* non-crystalline GeSbPSe (atomic ratio Ge:Sb:P:Se = 27:14:14:45): ML-r2SCAN+rVV10 (remark: a learned potential made the glass) mean bond length 2.48 Å
* non-crystalline In–Te–Sn–O (21.4 at.% In, 11.4 at.% Te, 4.1 at.% Sn and 63.1 at.% O): ML-r2SCAN+rVV10 (remark: a learned potential made the glass) mean bond length 2.10 Å
* amorphous Co48Ca16Al16P20: ML-r2SCAN (remark: a learned potential made the glass) mean bond length 2.73 Å
* amorphous hafnium-magnesium-phosphorus (32 at.% Hf, 10 at.% Mg and 58 at.% P): ML-r2SCAN (remark: a learned potential made the glass) mean bond length 2.68 Å
* non-crystalline GaGeSe (atomic ratio Ga:Ge:Se = 7:25:68): ML-r2SCAN+rVV10 (remark: a learned potential made the glass) mean bond length 2.38 Å
* non-crystalline Zn–Mg–Ge–W–O (34.6 at.% Zn, 6 at.% Mg, 3.2 at.% Ge, 2.3 at.% W and 53.9 at.% O): ML-r2SCAN+rVV10 (remark: a learned potential made the glass) mean bond length 1.97 Å
* non-crystalline Ta–Bi–O (25.1 at.% Ta, 4.8 at.% Bi and 70.1 at.% O): ML-r2SCAN+rVV10 (remark: a learned potential made the glass) mean bond length 2.02 Å
* non-crystalline Ba–Zr–Zn–O (32.9 at.% Ba, 9.9 at.% Zr, 2.3 at.% Zn and 55 at.% O): ML-r2SCAN+rVV10 (remark: a learned potential made the glass) mean bond length 2.56 Å
* non-crystalline Sn–Ga–Si–Ta–O (26 at.% Sn, 4 at.% Ga, 2 at.% Si, 1.7 at.% Ta and 66.3 at.% O): ML-r2SCAN+rVV10 (remark: a learned potential made the glass) mean bond length 2.03 Å
* amorphous Hf81La19 oxynitride with 41% N: ML-r2SCAN+rVV10 (remark: a learned potential made the glass) mean bond length 2.21 Å
* non-crystalline SbTe (atomic ratio Sb:Te = 8:92): ML-r2SCAN+rVV10 (remark: a learned potential made the glass) mean bond length 2.88 Å
* non-crystalline TeSe (atomic ratio Te:Se = 15:85): ML-r2SCAN+rVV10 (remark: a learned potential made the glass) mean bond length 2.44 Å
* non-crystalline Hf–Ti–Lu–O (19.8 at.% Hf, 12.1 at.% Ti, 1.7 at.% Lu and 66.4 at.% O): ML-r2SCAN+rVV10 (remark: a learned potential made the glass) mean bond length 2.06 Å
* non-crystalline Si–Al–Ca–O–N (18.9 at.% Si, 14 at.% Al, 4.9 at.% Ca, 59.1 at.% O and 3.1 at.% N): ML-r2SCAN+rVV10 (remark: a learned potential made the glass) mean bond length 1.83 Å
* non-crystalline Al–Ge–Si–O–N (31 at.% Al, 6.3 at.% Ge, 4.6 at.% Si, 37.8 at.% O and 20.3 at.% N): ML-r2SCAN+rVV10 (remark: a learned potential made the glass) mean bond length 1.83 Å
* amorphous Nb70Al20In10 oxide: ML-r2SCAN+rVV10 (remark: a learned potential made the glass) mean bond length 1.96 Å
* a-FeBP (atomic ratio Fe:B:P = 82:14:4): ML-r2SCAN (remark: a learned potential made the glass) mean bond length 2.50 Å
* non-crystalline Zn–P–La–O (22.3 at.% Zn, 13.3 at.% P, 3.5 at.% La and 60.9 at.% O): ML-r2SCAN+rVV10 (remark: a learned potential made the glass) mean bond length 1.95 Å
* non-crystalline Nb–Ti–Si–O (13.7 at.% Nb, 13 at.% Ti, 4.3 at.% Si and 68.9 at.% O): ML-r2SCAN+rVV10 (remark: a learned potential made the glass) mean bond length 1.90 Å
* amorphous Fe48La45Al7 oxide: ML-r2SCAN+rVV10 (remark: a learned potential made the glass) mean bond length 2.28 Å
* amorphous Ti47Hf35Zr18 oxide: ML-r2SCAN+rVV10 (remark: a learned potential made the glass) mean bond length 2.04 Å
* non-crystalline Al–La–Zr–O (26.7 at.% Al, 8.6 at.% La, 3.9 at.% Zr and 60.8 at.% O): ML-r2SCAN+rVV10 (remark: a learned potential made the glass) mean bond length 2.06 Å
* non-crystalline Si–Y–Li–O (22.1 at.% Si, 9.9 at.% Y, 6.1 at.% Li and 62 at.% O): ML-r2SCAN+rVV10 (remark: a learned potential made the glass) mean bond length 1.92 Å
* non-crystalline GeTeSe (atomic ratio Ge:Te:Se = 21:45:34): ML-r2SCAN+rVV10 (remark: a learned potential made the glass) mean bond length 2.55 Å